Machine-learning estimates, not calculations

A strontium-for-hafnium substitution complexed with a zirconium vacancy in monoclinic HZO (HfZrO4) [Pc] (an ordered alloy) was studied in ML-HSE06 hybrid DFT, where its E_bind ((Sr_Hf–V_Zr)⁰ from Sr_Hf⁰ + V_Zr⁰, positive = bound) equals 1.81 eV.